Surrogate-model predictions

KLaO2(0001)/SrZnO2(001) stack by ML-predicted r2SCAN+rVV10 => work of separation 0.33 J/m²
trigonal La2O3(0001)/TlBiS2(0001) stack by ML-predicted r2SCAN+rVV10 => work of separation 0.32 J/m²
Pt2Si(100)/ZrSi2(010) stack by ML-predicted r2SCAN+rVV10 => work of separation 3.23 J/m²
V2C(010)/CuGaSe2(101) stack by ML-predicted r2SCAN+rVV10 (remark: this method failed a lab check: work of separation) => work of separation 2.57 J/m²
PtCoO2(0001)/GaAs(110) stack by ML-predicted r2SCAN+rVV10 (remark: this method failed a lab check: work of separation) => work of separation 3.56 J/m²
Nb(110) on Al-terminated Ti2AlC(0001) by ML-predicted r2SCAN+rVV10 (remark: this method has passed no lab check, and failed one on pairs that react) => work of separation 3.88 J/m²
ZrC(100)/HfMo2(100) stack by ML-predicted r2SCAN+rVV10 => work of separation 3.59 J/m²
LiPd(10-11)/LaTe(100) stack by ML-predicted r2SCAN+rVV10 => work of separation 1.67 J/m²
Ba3P2O8(0001)/Zn2PN3(100) stack by ML-predicted r2SCAN+rVV10 => work of separation 0.68 J/m²
I4/mmm La2O2Te(101) on Cmcm BaZnOS(110) by ML-predicted r2SCAN+rVV10 => work of separation 1.34 J/m²
ThN(111)/Zn(0001) stack by ML-predicted r2SCAN+rVV10 => work of separation 2.32 J/m²
CoAl(110) on HfC(110) by ML-predicted r2SCAN+rVV10 (remark: this method has passed no lab check, and failed one on pairs that react) => work of separation 4.04 J/m²
P213 RhSi(111) on Pm-3n V3Sb(111) by ML-predicted r2SCAN+rVV10 => work of separation 4.98 J/m²
Imm2 Cu2GeTe3(010) on Pm-3n V3Sb(110) by ML-predicted r2SCAN+rVV10 => work of separation 3.25 J/m²
Al(111) on anatase-structured TiO2(101) by ML-predicted r2SCAN+rVV10 (remark: this method failed a lab check: a work of adhesion's change between two substrates) => work of separation 1.01 J/m²
Pm-3m NdHg(111) on P4/mmm CoPt(001) by ML-predicted r2SCAN+rVV10 => work of separation 3.55 J/m²